Predictions of a model fitted to DFT (not first-principles results):

[ML-r²SCAN] Be3Mg7S8Se2 [P3m1], (0001) slab: surface energy = 0.39 J/m2